Estimated by a model fitted to DFT

With surrogate HSE, we obtain for Ga on Si's site next to Sb on C's site in 4H-SiC (space group P63mc) (remark: shallow levels aren't counted) a transition level above valence band (+1/0) of 0.7 eV.
Calculations on Li on Ga's site next to a vacancy of Ga in beta-Ga2O3 (space group C2/m) with ML-predicted HSE (remark: shallow levels aren't counted) yield a transition level above valence band (0/-1) of 1.77 eV.